ML-r²SCAN+rVV10 predicts that AlSe4Sr2 (space group P21/m) has an atomisation energy per atom including spin-orbit effects of 4.25 eV/atom.
ML-r²SCAN gives Al4Nb5Ni2Zn3 (space group P1) an atomisation energy per atom including spin-orbit effects of 4.61 eV/atom.
ML-r²SCAN predicts that Cu2Pd3PtSb4 (space group P-4m2) has an atomisation energy per atom including spin-orbit effects of 3.76 eV/atom.
ML-r²SCAN predicts that Cr3S8Sn (space group R-3m) has an atomisation energy per atom including spin-orbit effects of 3.79 eV/atom.
ML-r²SCAN predicts that YMg5Ag6 (space group P2/m) has an atomisation energy per atom including spin-orbit effects of 2.74 eV/atom.
ML-r²SCAN predicts that AgGa4Pd2 (space group C2/m) has an atomisation energy per atom including spin-orbit effects of 3.50 eV/atom.
ML-r²SCAN+rVV10 predicts that At2FMg4 (space group I4/mmm) has an atomisation energy per atom including spin-orbit effects of 2.64 eV/atom.
ML-r²SCAN gives Pt3Si4 (space group C2/m) an atomisation energy per atom including spin-orbit effects of 5.42 eV/atom.
ML-r²SCAN gives Au4InY (space group P4/mmm) an atomisation energy per atom including spin-orbit effects of 3.96 eV/atom.
ML-r²SCAN gives AsCuHfSb (space group P4/nmm) an atomisation energy per atom including spin-orbit effects of 4.23 eV/atom.
ML-r²SCAN gives Ca4Ge5O15Sr (space group R-3m) an atomisation energy per atom including spin-orbit effects of 5.33 eV/atom.
ML-r²SCAN gives Ca4CuPt5 (space group Cmcm) an atomisation energy per atom including spin-orbit effects of 4.60 eV/atom.
ML-r²SCAN gives Ag9Fe2La3MnSc21 (space group Pmmm) an atomisation energy per atom including spin-orbit effects of 3.90 eV/atom.
ML-r²SCAN gives YbPdIn4 (space group Cmcm) an atomisation energy per atom including spin-orbit effects of 3.08 eV/atom.
ML-r²SCAN+rVV10 predicts that Ba3S4Sb2Se2 (space group R-3m) has an atomisation energy per atom including spin-orbit effects of 4.20 eV/atom.
ML-r²SCAN gives Co3Sb2Sn (space group P21/m) an atomisation energy per atom including spin-orbit effects of 3.64 eV/atom.
ML-r²SCAN predicts that Mn4Ni5Sn2Zr (space group Pmma) has an atomisation energy per atom including spin-orbit effects of 4.27 eV/atom.
ML-r²SCAN predicts that Nb3S2Zr5 (space group Ibam) has an atomisation energy per atom including spin-orbit effects of 5.96 eV/atom.
ML-r²SCAN+rVV10 gives TlMgHgSe2 (space group C2/m) an atomisation energy per atom including spin-orbit effects of 2.58 eV/atom.
ML-r²SCAN gives BaCu2Pb9 (space group R-3m) an atomisation energy per atom including spin-orbit effects of 2.44 eV/atom.
ML-r²SCAN predicts that Au4PdPt4 (space group I4/mmm) has an atomisation energy per atom including spin-orbit effects of 4.32 eV/atom.
ML-r²SCAN gives AsHfSn (space group P4/nmm) an atomisation energy per atom including spin-orbit effects of 4.57 eV/atom.
ML-r²SCAN gives Ga2HfZn6 (space group P6/mmm) an atomisation energy per atom including spin-orbit effects of 2.38 eV/atom.
ML-r²SCAN+rVV10 predicts that BrO4PbTc (space group C2/m) has an atomisation energy per atom including spin-orbit effects of 4.43 eV/atom.